- Mg5In2 [Ibam], In and Mg on each other's sites, charge: 0: ML-r²SCAN total energy change on exchanging the positions of two nearby atoms 0.72 eV
- Co2Pt9Cu [P4/mmm], Cu–Co antisite pair, charge: 0: ML-r²SCAN total energy change on exchanging the positions of two nearby atoms -0.07 eV
- GdGaO3 [P63cm], Gd–Ga antisite pair, charge: 0: ML-r²SCAN total energy change on exchanging the positions of two nearby atoms 2.10 eV
- Sr2IrP [P21/m], P and Ir on each other's sites, charge: 0: ML-r²SCAN total energy change on exchanging the positions of two nearby atoms 1.69 eV
- Sr3AlSb3 [Cmce], Al–Sr antisite pair, charge: 0: ML-r2SCAN+rVV10 total energy change on exchanging the positions of two nearby atoms 3.13 eV
- Sc4VPd [C2/m], Pd–V antisite pair, charge: 0: ML-r²SCAN total energy change on exchanging the positions of two nearby atoms 0.22 eV
- MgFe4O5 [C2221], Mg–Fe antisite pair, charge: 0: ML-r²SCAN total energy change on exchanging the positions of two nearby atoms -0.08 eV
- PbIrTe2 [P4/mmm], Pb–Ir antisite pair, charge: 0: ML-r2SCAN+rVV10 total energy change on exchanging the positions of two nearby atoms 1.48 eV
- Ba2Li3CaP3 [Imm2], Ca–Li antisite pair, charge: 0: ML-r²SCAN total energy change on exchanging the positions of two nearby atoms 0.94 eV
- B3 AlSb, Al–Sb antisite pair, charge: 0: ML-r²SCAN total energy change on exchanging the positions of two nearby atoms 2.87 eV
- LaGaO3 [Pnma], Ga–La antisite pair, charge: 0: ML-r²SCAN total energy change on exchanging the positions of two nearby atoms 5.03 eV
- TiMn2Nb2Ag4Au12 [P1], Mn and Ti on each other's sites, charge: 0: ML-r²SCAN total energy change on exchanging the positions of two nearby atoms -0.12 eV